Please note that all values here are machine-learned estimates of the indicated method's results, not actual calculations or measurements. Some random noise has been added.

The relaxed work of separation that ML-predicted r2SCAN+rVV10 assigns to the Sn(100)-on-Mo2N(101) (anti-anatase structure) interface carrying O at an areal density of 7.9 nm^-2 (remark: this method has passed no lab check, and failed one on pairs that react) is 1.13 J/m2.
This section concerns the Tl(0001)/Zr-ended Zr2SnC(0001) (211 MAX structure) stack with H impurities at 1.0e15 cm⁻² between the layers (remark: not checked against measurements), whose work of adhesion (energy per area to part the interface into relaxed surfaces, leaving the impurity where the energy is lower) in ML-predicted r2SCAN is 0.2 J/m2.
ML-predicted r2SCAN predicts the work of separation for the interface between Ir(111) and B-ended TiB2(0001) (aluminium diboride structure) containing 10.8 S atoms per square nanometre (remark: not checked against measurements) to be about 0.34 J/m².
The ML-predicted r2SCAN+rVV10 functional places the work of adhesion (energy per area to part the interface into relaxed surfaces, leaving the impurity where the energy is lower) for Sn(100) deposited over an amount of H equivalent to 0.58 ML on TiSi2(001) (C54 structure) (remark: this method has passed no lab check, and failed one on pairs that react) at 1.07 J/m2.
In ML-predicted r2SCAN+rVV10, the work of separation associated with the interface between Cr(110) and VSi-ended V3Si(001) (A15 structure) containing a sheet density of 3.8e14 Mn atoms per cm² (remark: this method has passed no lab check, and failed one on pairs that react) is 4.8 J/m2.
The short answer is that the ML-predicted r2SCAN relaxed work of separation for a film of Sb(0001) on C-ended ζ-Fe2N-type W2C(110) with 1.88 ML of Cr at the interface (remark: not checked against measurements) is about 2.35 J/m².
For the K(110)/MoC(10-11) (tungsten carbide structure) interface with 5.8e14 H atoms per square centimetre (remark: this method has passed no lab check, and failed one on pairs that react), the ML-predicted r2SCAN+rVV10 interfacial work of separation is about 0.96 J/m2.
Q: What is the ML-predicted r2SCAN work of separation (relaxed, with the impurity staying on whichever surface gives the lower energy) for Pb(111) on rhombohedral trifluoride-type AlF3(01-12) with 3.1 atoms/nm² of Ti where the two meet (remark: not checked against measurements)? A: 0.4 J/m2.
Here the separation energy per unit area (after relaxation, impurity kept on the side that minimizes the energy) for Sn(100) on LiTaO3(10-10) (lithium niobate structure) with 7.8 atoms/nm² of Cl trapped beneath the film (remark: this method failed a lab check: a work of adhesion's change between two substrates) is given by ML-predicted r2SCAN+rVV10 as 0.40 J/m².
The ML-predicted r2SCAN+rVV10 result for the relaxed separation work (lower of the values for leaving the impurity on the film or on the substrate) of α-cristobalite-type SiO2(101) coated with Rh(111), with 7.3 atoms of Mg per square nanometre at the boundary (remark: this method failed a lab check: a work of adhesion's change between two substrates) is 1.2 J/m2.
The ML-predicted r2SCAN prediction for the relaxed work of separation of Cr(110) in contact with rock salt-type KCl(110) across an interface containing B at 2.7 atoms per nm² (remark: not checked against measurements) is 0.5 J/m².
The ML-predicted r2SCAN+rVV10 prediction for the relaxed work of separation of NiAl(110) deposited over 3.6 atoms of F per square nanometre on MgF2(100) (rutile structure) (remark: this method failed a lab check: a work of adhesion's change between two substrates) is about 0.9 J/m².
Note that the ML-predicted r2SCAN work of adhesion (energy per area to part the interface into relaxed surfaces, leaving the impurity where the energy is lower) for Os(0001) on ZrO2-ended cubic perovskite-type BaZrO3(001) with an amount of Si equivalent to 0.41 ML trapped beneath the film (remark: not checked against measurements) is 1.0 J/m2.
Using ML-predicted r2SCAN, we find that the work of adhesion (energy per area to part the interface into relaxed surfaces, leaving the impurity where the energy is lower) for a layer of Cd(0001) on a substrate of M′-fergusonite-type YTaO4(-111) with 0.72 ML of C sandwiched between them (remark: not checked against measurements) is 0.06 J/m².
